Within ML-r2SCAN+rVV10, bilayer CrAsS4 (remark: this method failed a lab check) is found to have a separation work of 0.263 J m⁻².
Within ML-r2SCAN+rVV10, bilayer TaCo2Te2 (remark: this method failed a lab check) is found to have a separation work of 0.378 J m⁻².
bilayer Hf3Te2 was studied in ML-r2SCAN+rVV10 (remark: this method failed a lab check), where its separation work equals 0.459 J m⁻².
bilayer InI3 was studied in ML-r2SCAN+rVV10 (remark: this method failed a lab check), where its separation work equals 0.185 J m⁻².
bilayer Cu2WS4 was studied in ML-r2SCAN+rVV10 (remark: this method failed a lab check), where its separation work equals 0.274 J m⁻².
Within ML-r2SCAN+rVV10, bilayer TaFe2Te3 (remark: this method failed a lab check) is found to have a separation work of 0.340 J m⁻².
Within ML-r2SCAN+rVV10, bilayer NbReTe4 (remark: this method failed a lab check) is found to have a separation work of 0.347 J m⁻².
Within ML-r2SCAN+rVV10, bilayer SnP2S6 (remark: this method failed a lab check) is found to have a separation work of 0.245 J m⁻².
bilayer Li2Cl(OH)3 was studied in ML-r2SCAN+rVV10 (remark: this method failed a lab check), where its separation work equals 0.489 J m⁻².
Within ML-r2SCAN+rVV10, bilayer NiBr2 (remark: this method failed a lab check) is found to have a separation work of 0.220 J m⁻².
bilayer CoI2 was studied in ML-r2SCAN+rVV10 (remark: this method failed a lab check), where its separation work equals 0.217 J m⁻².
bilayer Sc4Te3Se3 was studied in ML-r2SCAN+rVV10 (remark: this method failed a lab check), where its separation work equals 0.291 J m⁻².
bilayer Al2Ge2O5(OH)4 was studied in ML-r2SCAN+rVV10 (remark: this method failed a lab check), where its separation work equals 0.402 J m⁻².
bilayer Ni2PTe2 was studied in ML-r2SCAN+rVV10 (remark: this method failed a lab check), where its separation work equals 0.361 J m⁻².
Within ML-r2SCAN+rVV10, bilayer MoAgP2Te6 (remark: this method failed a lab check) is found to have a separation work of 0.300 J m⁻².
Within ML-r2SCAN+rVV10, bilayer CdAgP2Se6 (remark: this method failed a lab check) is found to have a separation work of 0.269 J m⁻².